ML-r2SCAN predicts that Ga2Ni3Sn4Rh5 (Cm) has an estimated band gap of 0.00 eV. ML-r2SCAN+rVV10 predicts that CaHCl(001)/Al(100), lattice match 2 (remark: this method failed a lab check) has an ideal work of separation (W_sep) of 0.29 J m-2. ML-r2SCAN+rVV10 gives amorphous N92Al8 oxynitride with 40% N (remark: a learned potential made the glass) a material density of 3.10 g/cm^3. ML-r2SCAN+rVV10 predicts that monolayer α-In2Se3 (octahedral In down) on Mg(0001) has a Wad (unrelaxed) of 3.43 J m-2. ML-r2SCAN gives Sc2Hf3Si3 (No. 193) (remark: without LO-TO splitting) a highest-frequency Γ mode without LO–TO splitting of 377 1/cm. ML-HSE06 predicts that Sn2Te3O8 (No. 63) has an estimated band gap of 3.28 eV. ML-r2SCAN gives the CaYCrNbO6(001) surface (No. 7) a surface energy per unit area of 1.27 J m-2. ML-HSE06 predicts that the Sr6Sb2AsP(100) surface (No. 14) (from the bulk band edges) has an ionization energy of 3.41 eV. ML-r2SCAN+U and HSE06 predicts that Co2(TeO3)Cl2 (No. 11) has an electronic contribution to the dielectric constant of 3.85. ML-r2SCAN+rVV10 gives Si3BP5 (No. 8) (at T = 300 K) a kL (no isotope scattering) of 61 W/mK. ML-r2SCAN gives the FeVB3(023) surface (No. 63) a work function of 4.75 eV. ML-r2SCAN predicts that PmScSiO5 (No. 19) has a lattice contribution to the thermal conductivity at 300 K (directional average, single isotope per element, r2SCAN + BTE) of 3.21 W/mK.